Machine-learning estimates for materials that may not exist (not simulated directly)

[ML-r²SCAN] cubic Na2CuSb (#216): e⁻ polaron eff. mass = 0.301 m_e